Machine-learning estimates, not calculations

* alpha-quartz germanium(IV) oxide, Mg_Ge-O_Ge: ML-predicted HSE association energy (Mg_Ge (q = 0) + O_Ge (q = +1) → (Mg_Ge–O_Ge) (q = +1), energy cost of separating the pair) 2.01 eV
* sinoite (disilicon dinitride oxide), Va_N-Be_i: estimated HSE association energy (Va_N (q = -1) + Be_i (q = 0) → (Va_N–Be_i) (q = -1), energy cost of separating the pair) 2.18 eV
* 2H-tungsten(IV) sulfide, Ti_W-Zr_W: ML-HSE association energy (Ti_W (q = -1) + Zr_W (q = -1) → (Ti_W–Zr_W) (q = -2), energy cost of separating the pair) -0.1 eV
* hafnium zirconate [Pc, #7], Cd_Hf-Ta_Hf, ordered alloy structure: ML-predicted HSE association energy (neutral defects, energy cost of separating the pair) 4.02 eV
* diamond-cubic germanium [Fd-3m, #227], Va_Ge-Na_i: ML-estimated HSE association energy (Va_Ge (q = -4) + Na_i (q = +1) → (Va_Ge–Na_i) (q = -3), energy cost of separating the pair) 1.51 eV
* β-gallium sesquioxide, K_Ga-S_O: estimated HSE association energy (K_Ga (q = -2) + S_O (q = 0) → (K_Ga–S_O) (q = -2), energy cost of separating the pair) 0.24 eV
* monoclinic zirconium(IV) oxide [P2_1/c, #14], Al_Zr-Si_Zr: surrogate HSE association energy (Al_Zr (q = -1) + Si_Zr (q = 0) → (Al_Zr–Si_Zr) (q = -1), energy cost of separating the pair) 0.68 eV
* wurtzite zinc monoxide, In_Zn-Re_Zn: surrogate HSE association energy (In_Zn (q = +1) + Re_Zn (q = +2) → (In_Zn–Re_Zn) (q = +3), energy cost of separating the pair) -0.84 eV
* rutile SnO2 [P42/mnm], Al on Sn's site next to Lu on Sn's site: ML-HSE association energy (p-type limit, E_F = E_v, energy cost of separating the pair) 0.75 eV
* 2H-MoS2 [P63/mmc], Na on Mo's site next to Sn on Mo's site: ML-predicted HSE association energy (neutral defects, energy cost of separating the pair) 0.84 eV
* hexagonal gallium mononitride, Mg_Ga-C_i: estimated HSE association energy (Mg_Ga (q = -1) + C_i (q = +2) → (Mg_Ga–C_i) (q = +1), energy cost of separating the pair) 1.54 eV
* zinc blende gallium monoarsenide [F-43m, #216], Ga_As-P_As: estimated HSE association energy (Ga_As (q = +1) + P_As (q = 0) → (Ga_As–P_As) (q = +1), energy cost of separating the pair) 0.17 eV
* monoclinic hafnium(IV) oxide, Ta_Hf-Ti_Hf: estimated HSE association energy (Ta_Hf (q = -1) + Ti_Hf (q = -2) → (Ta_Hf–Ti_Hf) (q = -3), energy cost of separating the pair) -0.31 eV
* rock salt magnesium monoxide, Be_Mg-Ti_Mg: estimated HSE association energy (n-type limit, E_F = E_c, energy cost of separating the pair) 0.48 eV
* zircon-type ZrSiO4, O_Zr-Va_Zr: surrogate HSE association energy (p-type limit, E_F = E_v, energy cost of separating the pair) -0.67 eV
* elemental silicon-I, Ag_Si-N_i: estimated HSE association energy (neutral defects, energy cost of separating the pair) 1.45 eV
* zinc-blende InP [F-43m], Cd on In's site next to Zr on In's site: ML-predicted HSE association energy (neutral defects, energy cost of separating the pair) 1.67 eV
* zinc-blende SiGe [F-43m], B on Ge's site next to Ca on Si's site, an ordered alloy: ML-HSE association energy (neutral defects, energy cost of separating the pair) 0.82 eV
* wurtzite aluminium nitride [P6_3mc, #186], C_Al-Ge_Al: ML-HSE association energy (neutral defects, energy cost of separating the pair) 2.18 eV
* 4H-carborundum [P6_3mc, #186], Al_C-Al_Si: surrogate HSE association energy (Al_C (q = +2) + Al_Si (q = 0) → (Al_C–Al_Si) (q = +2), energy cost of separating the pair) 1.5 eV
* α-quartz SiO2 [P3221], Y on Si's site next to a vacancy of O: ML-predicted HSE association energy (p-type limit, E_F = E_v, energy cost of separating the pair) 2.01 eV
* CuAu-type GaInAs2, Cd_Ga-Cu_In, ordered alloy structure: surrogate HSE association energy (p-type limit, E_F = E_v, energy cost of separating the pair) 0.23 eV
* α-aluminum(III) oxide [R-3c, #167], As_O-C_Al: ML-estimated HSE association energy (As_O (q = +1) + C_Al (q = +1) → (As_O–C_Al) (q = +2), energy cost of separating the pair) 2.38 eV
* boron nitride [F-43m, #216], In_B-Va_N: ML-HSE association energy (In_B (q = 0) + Va_N (q = 0) → (In_B–Va_N) (q = 0), energy cost of separating the pair) 3.83 eV
* zinc blende gallium monophosphide [F-43m, #216], F_P-In_Ga: ML-predicted HSE association energy (F_P (q = +1) + In_Ga (q = 0) → (F_P–In_Ga) (q = +1), energy cost of separating the pair) 0.49 eV
* c-diindium trioxide, Cu_In-O_i: ML-predicted HSE association energy (E_F = E_v + E_g/2, energy cost of separating the pair) 1.41 eV
* anatase titanium(IV) oxide, Be_Ti-F_O: ML-predicted HSE association energy (Be_Ti (q = -2) + F_O (q = +1) → (Be_Ti–F_O) (q = -1), energy cost of separating the pair) 0.53 eV
* A-type lanthanum sesquioxide, Ti_La-Mn_i: estimated HSE association energy (n-type limit, E_F = E_c, energy cost of separating the pair) 0.74 eV